monolayer WSe2 on Y(10-10)
functional: ML-r2SCAN+rVV10
energy per unit area to separate the interface into unrelaxed slabs: 1.91 J/m^2

AlAsSb (31.25% Sb)/InAlAs (62.5% In) heterojunction, (001) orientation, at the in-plane lattice constant of GaSb
functional: ML-HSE06+SOC
remark: this method failed a lab check
conduction band offset of In$_{0.625}$Al$_{0.375}$As with respect to AlAs$_{0.6875}$Sb$_{0.3125}$: -0.45 eV

SrSbTe$_{2}$F (001) (P-1)
functional: ML-r2SCAN+rVV10
surface energy γ: 0.22 J/m^2

La2Co3ReGe4 (P-4m2)
functional: ML-r²SCAN
shear modulus of elasticity: 62 GPa

CaTeO$_{4}$ (P-1)
functional: ML-r2SCANh
remark: without LO-TO splitting
ω$_{max}$(Γ): 813 cm^-1

BL TiTe
functional: ML-r2SCAN+rVV10
remark: this method failed a lab check
work of separation: 0.397 J/m^2

MoSb$_{2}$ (C2/m)
functional: ML-r²SCAN
compression modulus: 109 GPa

SrCoIrAs2 (I-4m2), (001) surface
functional: ML-r²SCAN
surface energy γ: 0.69 J/m^2

YTaO$_{4}$ (11-1) (C2/c)
functional: ML-r²SCAN
surface energy γ: 1.30 J/m^2

InAlN (31.25% In)/AlGaN (18.75% Al) heterojunction, (10−10) orientation, at the in-plane lattice constant of ZnO
functional: ML-HSE06+SOC
remark: this method failed a lab check
conduction band offset of Al$_{0.1875}$Ga$_{0.8125}$N with respect to In$_{0.3125}$Al$_{0.6875}$N: 0.30 eV

Li$_{2}$Na$_{8}$Pb$_{5}$Be$_{5}$S$_{20}$ (I-4)
functional: ML-r²SCAN
ΔH$_{f}$: -0.95 eV/atom

Ta$_{2}$Ru$_{6}$B (110) (Fm-3m)
functional: ML-r²SCAN
electron work function: 4.41 eV

La$_{2}$TiS$_{5}$ (Pnnm)
functional: ML-r²SCAN
r2SCAN electronic dielectric constant: 9.7

strontium nitride bromide (0001)/CaSnF$_{6}$(11-20) heterojunction
functional: ML-r2SCAN+rVV10 with HSE06 band edges
valence band offset of Sr$_{2}$NBr with respect to CaSnF$_{6}$: 6.03 eV

CdHgSe2 (Fm-3m)
functional: ML-r2SCAN+rVV10
ΔH$_{f}$: -0.34 eV/atom

Li$_{3}$Cr$_{2}$FeF$_{12}$ (10-14) (R-3), from the bulk band edges
functional: ML-HSE06
VBM depth below vacuum: 9.06 eV